Surrogate-model predictions

| Compound | Space group | System | Functional | Remark | Result |
|---|---|---|---|---|---|
| zinc-blende GaSb | F-43m | In on Ga's site next to Mo on Ga's site | surrogate HSE | - | complex binding energy for In_Ga (q = 0) + Mo_Ga (q = +1) ⇌ (In_Ga-Mo_Ga) (q = +1) (positive if bound) 0.03 eV |
| HfO2 | Pca21 | Hf on O's site next to Ni on Hf's site | surrogate HSE | - | complex binding energy for Hf_O (q = +6) + Ni_Hf (q = -1) ⇌ (Hf_O-Ni_Hf) (q = +5) (positive if bound) 3.02 eV |
| α-quartz GeO2 | P3121 | (Be_Ge + P_O) complex | ML-HSE | shallow levels aren't counted | (-3/-2) charge transition level above the VBM 5.35 eV |
| 2H-WS2 | P63/mmc | La on W's site next to P on S's site | ML-estimated HSE | - | complex binding energy for EF at the VBM (positive if bound) 1 eV |
| bromellite (BeO) | - | (Ca_Be + Ni_i) complex | ML-predicted HSE | - | complex binding energy for EF at the VBM (positive if bound) -0.1 eV |
| Si | - | (Fe_i + Mn_i) complex | estimated HSE | shallow levels aren't counted | (0/+1) charge transition level below the CBM 0.12 eV |
| zinc-blende AlAs | F-43m | Ga on As's site next to interstitial Cu | ML-predicted HSE | - | complex binding energy for Ga_As (q = -2) + Cu_i (q = +1) ⇌ (Ga_As-Cu_i) (q = -1) (positive if bound) 1.19 eV |
| zinc-blende GaAs | F-43m | B on Ga's site next to Ti on Ga's site | estimated HSE | shallow levels aren't counted | (0/+1) charge transition level above the VBM 0.61 eV |
| tetragonal SnO | - | (I_O + N_O) complex | estimated HSE | shallow levels aren't counted | (0/+1) charge transition level below the CBM 0.55 eV |
| sinoite (Si2N2O) | - | (Mn_Si + P_O) complex | estimated HSE | - | complex binding energy for Mn_Si (q = +1) + P_O (q = +1) ⇌ (Mn_Si-P_O) (q = +2) (positive if bound) 1.23 eV |
| zircon-type HfSiO4 | - | Mn_i migration, charge state +2 | ML-estimated r²SCAN | - | migration barrier 0.45 eV |
| A-La2O3 | - | (C_i + Cu_i) complex | estimated HSE | shallow levels aren't counted | (-1/+1) charge transition level below the CBM 1.92 eV |
| α-Al2O3 | R-3c | (Si_Al + Sn_Al) complex | ML-estimated HSE | - | complex binding energy for Si_Al (q = +1) + Sn_Al (q = -1) ⇌ (Si_Al-Sn_Al) (q = 0) (positive if bound) 0.69 eV |
| ceria (CeO2) | - | (N_O + Sb_Ce) complex | estimated HSE | shallow levels aren't counted | (+5/+6) charge transition level above the VBM 1.06 eV |
| rutile TiO2 | P42/mnm | (Mo_Ti + Cl_i) complex | ML-estimated HSE | - | complex binding energy for Fermi level at the host's own trapped hole's level (positive if bound) -0.02 eV |
| wurtzite AlN | P63mc | Zr on Al's site next to interstitial O | ML-predicted HSE | - | complex binding energy for EF at midgap (positive if bound) 1.41 eV |
| rhombohedral LiTaO3 | - | As_i migration, charge state +3 | estimated r²SCAN | - | migration barrier 2.15 eV |
| cubic BAs | - | (Re_B + Li_i) complex | estimated HSE | shallow levels aren't counted | (+2/+3) charge transition level above the VBM 0.03 eV |
| β-Ga2O3 | - | (Sc_Ga + Zn_Ga) complex | ML-estimated HSE | - | complex binding energy for neutral pair from neutral constituents (positive if bound) 0.06 eV |
| monoclinic ZrO2 | P21/c | (Si_Zr + Cr_i) complex | ML-predicted HSE | - | complex binding energy for EF at the CBM (positive if bound) 0.93 eV |
| InP | - | (Ga_In + Cl_i) complex | ML-HSE | - | complex binding energy for neutral pair from neutral constituents (positive if bound) 0.25 eV |
| rhombohedral LaAlO3 | R-3c | (Cd_Al + In_La) complex | surrogate HSE | shallow levels aren't counted | (-1/0) charge transition level above the VBM 0.77 eV |
| ZnSe | - | V_Se-mediated F_Se diffusion, charge state +3 | surrogate r²SCAN | - | migration barrier 1.5 eV |
| TiN | - | V_Ti-mediated B_Ti diffusion | ML-r²SCAN | - | migration barrier 2.96 eV |
| alpha-quartz SiO2 | P3221 | (Sn_Si + Sn_Si) complex | estimated HSE | shallow levels aren't counted | (0/+1) charge transition level below the CBM 7.72 eV |
| MgO | - | (Ca_Mg + Zr_Mg) complex | ML-predicted HSE | - | complex binding energy for Ca_Mg (q = 0) + Zr_Mg (q = +1) ⇌ (Ca_Mg-Zr_Mg) (q = +1) (positive if bound) 0.07 eV |
| 3C-SiC | F-43m | Sb on C's site next to vanadium (V, which isn't a vacancy) on C's site | surrogate HSE | - | complex binding energy for neutral pair from neutral constituents (positive if bound) 0.19 eV |
| CdTe | - | V_Cd-mediated Sc_Cd diffusion, charge state -1 | ML-predicted r²SCAN | - | migration barrier 1.21 eV |
| bixbyite In2O3 | - | (Ga_In + Te_O) complex | ML-HSE | - | complex binding energy for neutral pair from neutral constituents (positive if bound) 0.71 eV |
| HfZrO4 | Pc | B on Zr's site next to Fe on Zr's site, an ordered alloy | estimated HSE | - | complex binding energy for B_Zr (q = 0) + Fe_Zr (q = 0) ⇌ (B_Zr-Fe_Zr) (q = 0) (positive if bound) 0.57 eV |
| ZrSiO4 | I41/amd | P on O's site next to Sr on Si's site | surrogate HSE | shallow levels aren't counted | (-3/-2) charge transition level above the VBM 4.29 eV |
| bixbyite Sc2O3 | - | Be_i migration, charge state +2 | ML-r²SCAN | - | migration barrier 1.81 eV |